Estimated by a model fitted to DFT

bixbyite Y2O3, Nb_Y with a neighbouring V_Y in the -1 charge state
functional: ML-predicted HSE06
kinetic barrier to long-range diffusion: 3.3 eV

rutile TiO2, interstitial P carrying total charge -1
functional: surrogate r2SCAN
migration barrier: 1.18 eV

ZB GaAs, complex of Re in place of one Ga atom and Sc substituting for Ga
functional: estimated HSE06
binding energy for all-neutral constituents: 0.12 eV

wurtzite ZnO, Cl_O-Ni_i pair
functional: surrogate HSE06
energy lowering upon pairing, Cl_O(+1) + Ni_i(0) → Cl_O–Ni_i(+1): -0.01 eV

silicon, Pd at a Si site paired with an extra, interstitial O atom
functional: surrogate HSE06
neutral complex dissociation energy: 0.57 eV

Hf0.5Zr0.5O2 in hafnia's polar orthorhombic form, with Hf and Zr in alternate (001) planes, first-neighbour pair formed by an interstitial Na atom and substitutional In on the Zr site
functional: estimated HSE06
remark: shallow levels aren't counted
transition level above valence band (0/-2): 5.37 eV

polar orthorhombic HfO2 (space group Pca21), Sn_Hf substitutional defect immediately neighbouring a single Hf vacancy
functional: estimated HSE06
remark: shallow levels aren't counted
energy of the -1/-2 transition above the valence band top: 1.84 eV

wurtzite AlN, complex of gallium at a nitrogen site and a vacancy on the nitrogen site
functional: ML-HSE06
energy lowering upon pairing, Ga_N(-2) + v_N(-1) → Ga_N–v_N(-3): 0.99 eV

monoclinic ZrO2 (space group P21/c), B_Zr substitutional defect with C occupying one O site as its nearest neighbour
functional: ML-predicted HSE06
binding energy associated with B_Zr(-1) + C_O(+6) → B_Zr–C_O(+5): 3.82 eV

rutile SnO2 (space group P42/mnm), hafnium on the tin site paired with a H_i interstitial
functional: ML-estimated HSE06
complex binding energy, Hf_Sn(0) + H_i(+1) → Hf_Sn–H_i(+1): 0.15 eV

BeO, Mo on interstitial sites in charge state 0, wurtzite
functional: ML-predicted HSE06
migration barrier: 1.94 eV

4H-SiC, Cl_C-Sn_C complex
functional: ML-estimated HSE06
remark: shallow levels aren't counted
depth of the +1/0 level below the CBM: 0.58 eV

rhombohedral LaAlO3 (space group R-3c), Li_Al-Na_Al pair
functional: surrogate HSE06
pair binding energy at total charge -4: -0.66 eV

La2O3, As interstitial, q = +1, hexagonal
functional: surrogate HSE06
kinetic barrier to long-range diffusion: 1.01 eV

diamond, Cu_i interstitial beside a vacant C site
functional: ML-HSE06
binding energy (attraction positive) for v_C(0) + Cu_i(+1) → v_C–Cu_i(+1): 4.31 eV

GaP (space group F-43m), interstitial N diffusion, zinc-blende, charge +2
functional: ML-predicted HSE06
migration barrier: 1.74 eV

alpha-GaN, single Sn atom replacing Ga adjacent to one Li atom in place of a host Ga atom
functional: ML-HSE06
remark: shallow levels aren't counted
ε(0/-1) above the valence band maximum: 0.79 eV

germanium, P_Ge–V_Ge pair in charge state -2
functional: ML-HSE06
migration barrier: 1.18 eV

α-Al2O3, nearest-neighbor pair of Zn on the Al site and S replacing an O atom
functional: surrogate HSE06
binding energy (positive if they attract) (S_O(0) + Zn_Al(-1) → S_O–Zn_Al(-1)): 0.35 eV

AlAs, interstitial O atom, q = 0, zinc-blende
functional: ML-HSE06
energy barrier for diffusion (excluding formation): 2.34 eV

bixbyite Sc2O3, Mo on the Sc site next to the O vacancy
functional: ML-HSE06
binding energy (attraction positive) for Mo_Sc(0) + v_O(0) → Mo_Sc–v_O(0): 0.99 eV

bulk 2H-WS2, Ag_W-Cl_S pair
functional: surrogate HSE06
binding energy at E_F = the conduction band's bottom: 1.6 eV

zinc-blende SiGe (space group F-43m), C_i interstitial paired with a Co_i interstitial, an ordered alloy
functional: ML-predicted HSE06
binding energy (positive if they attract) (C_i(0) + Co_i(+1) → C_i–Co_i(+1)): 0.77 eV

In0.5Ga0.5As, with In and Ga in alternate (001) planes (the real alloy is mostly random), 0 state of W_i
functional: ML-estimated HSE06
migration barrier: 0.87 eV